Estimates, from a fitted model

# ML-estimated formation enthalpy [eV/atom]; ML-estimated room-temperature thermal conductivity [W/(m K)]; ML-estimated bulk modulus B [GPa]; ML-estimated volume per atom [Å³]; ML-estimated Young modulus [GPa]
Ni3Al0.08Sn3.92 -0.25, 33, 114, 17.70, 137
GdCl3O12 -0.71, 2.4, 37.5, 13.39, 40.8
Li4Pb5 -0.28, 27, 30.1, 23.3, 27.3
Ir0.67Se1.8Te0.2 -0.40, 3.0, 94, 20.4, 118
BiSeCl -0.67, 1.0, 30.0, 27.4, 32.3
CsY6S3BrO9 -3.15, 1.7, 87, 17.76, 108
YbV2 0.03, 9, 84, 18.85, 70
LiNNi -0.27, 18, 78, 11.56, 111